Approximate values: calculated results with some random noise added.

Next is Cl on O's site next to a vacancy of Zn in wurtzite ZnO (P63mc), where approximate HSE06 puts the (0/−) defect level below the bottom of the conduction band at about 1.6 eV.
Modelling Sb_Ge at the a-Ti0.50(Si,Ge)0.50/Si0.5Ge0.5 contact (plane 3, site 5, 1 Ge + 3 Si neighbours, wide sample 6) with approximate r2SCAN (VASP, relaxed), one finds that the ΔE_seg (bulk reference) is about -0.53 eV.
The predicted segregation energy normalized by the number of defects for the Mo Σ7(123) GB with a tight-site vacancy in a 2-fold supercell, using approximate r2SCAN (Ansatz, on a learned potential's structure, mesh ang: 32), is -1.78 eV.
[approximate r2SCAN+rVV10 with HSE06 band edges] The n-type SBH for the 1L-h-BN/Td-WTe2 interface is about 3.1 eV.
Turning to a film of Fe (110) on A15 W (110), the approximate r2SCAN+rVV10 ideal work of separation (W_sep) amounts to 4.27 J/m^2.
For the gallium–hydrogen complex (Ga_As–H_i) in zincblende gallium arsenide, the approximate HSE06 complex binding energy (neutral pair from neutral constituents, positive if bound) is 2.4 eV.
For the AlN/GaN(0001) interface, approximate r²SCAN gives the conduction band step from GaN to AlN as 1.53 eV.
For the BP (001)–PtTe interface (remark: this method failed its lab check), approximate r2SCAN with HSE06 band edges gives the p-type SBH as about 0.62 eV.
In the approximate r²SCAN description of Al in place of Ge or Si at the interface of Si0.75Ge0.25 on Si(001) (0.84×10¹⁴ per cm²) (remark: the alloy is an ordered stand-in), the E_seg (relative to bulk Si0.75Ge0.25) is 0.09 eV.
Note on the platinum–fluorine complex (Pt_Si–F_i) in silicon-I: (0/−) defect level above the top of the valence band with approximate r²SCAN is about 0.95 eV.
